Surrogate-model predictions for materials that may not exist (not calculations):

ML-r²SCAN run on Co (Fm-3m), dilute Rh solute finished: solution enthalpy referenced to the pure solute element = 0.24 eV
ML-r²SCAN run on orthorhombic potassium tetraoxorhenate(VII) (#62) finished: total (electronic + ionic) dielectric constant = 5.55
ML-r²SCAN run on rhombohedral Mn3 Ni2 O8 (#166) finished: predicted bandgap energy = 1.35 eV
ML-DD-RSH-CAM run on MgSnO3 (R3c), Sn on Mg's site (remark: further charges may be stable) finished: trap level Et − Ev (+/0) = 5.11 eV
ML-r2SCAN+rVV10 run on triclinic Ag1 Ga32 Hg7 Se24(100) surface (#1) finished: E_surf = 0.47 J/m^2
ML-r²SCAN run on orthorhombic Ag2 Nb12 O33 Ti1 (#65) finished: ΔHf = -2.73 eV atom⁻¹
ML-HSE run on monoclinic S3 Se1 Si1 Th1(30-1) surface (#5), from the bulk band edges finished: ionization energy = 6.84 eV
ML-HSE run on monoclinic As1 Cu1 O4 (#12), Cl_O center (remark: further charges may be stable) finished: trap level Et − Ev (+/0) = 1.12 eV
ML-r²SCAN run on monoclinic B2 Ba2 Cs1 Li1 S6 (#14), temperature: 300 finished: isotropic average of the lattice thermal conductivity tensor at 300 K without isotopic disorder (phonon Boltzmann equation, r2SCAN meta-GGA) = 0.48 W/m·K
an ML model of an optimally tuned hybrid with spin-orbit coupling run on Sc3IrS6 (P21/m) finished: predicted bandgap energy = 1.65 eV
ML-r2SCAN+rVV10 run on Nd5Ge2Te2 (Cmce), neutral Te vacancy, Te-rich finished: energy of formation = 4.43 eV
ML-r2SCAN+rVV10 run on I41md TaAs(101) on P-4m2 Si3Ge(110) [diamond structure (100)] (remark: this method failed a lab check) finished: work of interfacial separation = 2.35 J/m^2